SrBi₆O₄(PO₄)₄ in P1̄, interstitial Br atom (Brᵢ), defect formation energy minimized over growth conditions; ML-r²SCAN with HSE06 band edges (remark: further charges may be stable); energy of defect formation with the Fermi level at the gap centre: 3.45 eV
Cd₃SeS₂ in Fdd2, interstitial Ar atom (Arᵢ), defect formation energy minimized over growth conditions; ML-r²SCAN+rVV10 with HSE06 band edges (remark: further charges may be stable); energy of defect formation with the Fermi level at the gap centre: 2.42 eV